# Machine-learning estimates for possibly hypothetical materials (not first-principles results)

We ran an ML model of a dielectric-dependent hybrid with spin–orbit coupling on the NaSbO₃/LaScO₃ heterojunction, strained to SrTiO₃ (001) (remark: this method failed a lab check) and found that its hole barrier from the first layer into the second is -0.9 eV.